Machine-learning estimates, not calculations

## HfO2 [Pca21, No. 29], Mn–F defect pair (MnHf–FO)
estimated HSE06 hybrid DFT results
association energy (neutral pair from neutral constituents, positive if bound): 3.91 eV

## α-Al2O3 [R-3c, No. 167], Na–Ca defect pair (Na_i–Ca_Al)
ML-predicted HSE06 hybrid DFT results
association energy (p-type limit, E_F = E_v, positive if bound): -0.16 eV